Estimates from a network trained on simulations for possibly hypothetical materials:

* a-W–Te–Se (8 at.% W, 19 at.% Te and 73 at.% Se): ML-r2SCAN+rVV10 (remark: a learned potential made the glass) elastic modulus 15.2 GPa
* La5Ir2O12 (C2): ML-PBEsol+U ε∞ 7.68
* PtSiSb2 (P3m1): ML-r2SCAN+rVV10 predicted E_gap 0.00 eV
* Na(110) on Al2O3(01−12) (corundum structure): ML-r2SCAN+rVV10 (remark: this method failed a lab check) ideal work of separation (W_sep) 0.76 J/m2
* W2TiO7 (P21, no. 4), point defect Li_i: ML-r2SCAN with HSE06 band edges (remark: further charges may be stable) (0/+) defect level above the top of the valence band 1.12 eV
* Al2Zn2Te2S3 (I-42m, no. 121): ML-r2SCAN+rVV10 bulk elastic modulus 47.3 GPa
* SnAlSb (I4/mmm, no. 139): ML-r2SCAN+rVV10 predicted E_gap 0.00 eV
* RaSeO3 (Pnma, no. 62): ML-r²SCAN ε∞ 3.25
* ZnSi2B12 (Pnma, no. 62): ML-r²SCAN electron band mass 0.63 m₀
* a-HfTaNbBaOx (Hf:Ta:Nb:Ba = 62:25:10:3): ML-r2SCAN+rVV10 (remark: a learned potential made the glass) material density 8.36 g/cm3
* Pm-3m LaZn(100) on P4/nmm LaOF(001): ML-r2SCAN+rVV10 with HSE06 band edges (remark: this method failed a lab check) n-type barrier height 2.22 eV
* FeNi2O3F (P4/nmm, no. 129), (101)-oriented surface, from the bulk band edges: ML-r2SCAN+U VBM depth below vacuum 5.82 eV
* Co(0001)/ML SnSe contact: ML-r2SCAN+rVV10 ideal work of separation (unrelaxed) 2.30 J/m2
* sillenite-type Bi12GeO20(110)/t-HfO2(100) heterojunction, coincidence cell 4: ML-r2SCAN+rVV10 with HSE06 band edges Ev(Bi12GeO20) - Ev(HfO2) 0.75 eV
* ZnIn2Se2S2 (P1), Zn vacancy: ML-HSE (remark: further charges may be stable) acceptor ionization energy (-/0) 0.88 eV
* Sc(0001)/ML WSe2 contact: ML-r2SCAN+rVV10 with HSE06 band edges (remark: this method failed a lab check) n-type barrier height 0.69 eV
* tetragonal SrS2(112)/orthorhombic SiS2(010) heterojunction: ML-r2SCAN+rVV10 with HSE06 band edges Ev(SrS2) - Ev(SiS2) 2.81 eV
* SnMg3Ge2O9 (I4/mcm, no. 140), neutral point defect v_O, O-rich: ML-r²SCAN energy of formation 3.84 eV
* Hg3MgSe4 (P-43m, no. 215), point defect Li_Mg, optimal growth conditions for forming the defect: ML-r2SCAN+rVV10 with HSE06 band edges (remark: further charges may be stable) defect formation enthalpy with the Fermi energy at midgap 0.39 eV
* Ba6K2Ge4Te5 (C2/m, no. 12): ML-HSE predicted E_gap 1.64 eV
* Al4Pt2Sc3 (C2/m, no. 12): ML-r²SCAN enthalpy of formation -0.93 eV/atom
* orthorhombic CaTiO3(010)/orthorhombic La2TiO5(001): ML-r2SCAN+rVV10 (remark: this method failed a lab check) separation work 2.11 J/m2
* Nb3TaB2C2 (Amm2, no. 38), (001)-oriented surface: ML-RPBE energy of nitrogen adsorption with the revised Perdew–Burke–Ernzerhof (RPBE) functional -0.44 eV
* a-CaTaOx (Ca:Ta = 69:31): ML-r2SCAN+rVV10 (remark: a learned potential made the glass) material density 4.97 g/cm3
* WAsTe (P21/c, no. 14), gold replacing tellurium: ML-r2SCAN with HSE06 band edges (remark: further charges may be stable) (0/+) defect level above the top of the valence band 0.27 eV
* amorphous Ga43Hf40Pt17 oxide: ML-r2SCAN+rVV10 (remark: a learned potential made the glass) elastic modulus 119 GPa
* Rh impurity in Al at T = 850 K: ML-r²SCAN ΔG_seg (bulk → GB) -0.51 eV
* BaAl2O4 (P1), (001) surface: an ML model of the study of adsorption in HSE06 (starting from r2SCAN's structures) HSE06-calculated fluorine adsorption energy ΔE_F -0.33 eV
* SnZr3C (Cmcm, no. 63), (010)-oriented surface: ML-RPBE energy of hydrogen adsorption with the revised Perdew–Burke–Ernzerhof (RPBE) functional -0.74 eV
* In7Nb6 (R-3m, no. 166), (01-15)-oriented surface: ML-r²SCAN surface energy 1.28 J/m2
* Hf3CaN4 (R-3m, no. 166), neutral point defect v_N, N-rich: ML-r²SCAN energy of formation 4.14 eV
* PbRbSb (Pnma, no. 62), (001)-oriented surface: ML-r2SCAN+rVV10 surface energy 0.25 J/m2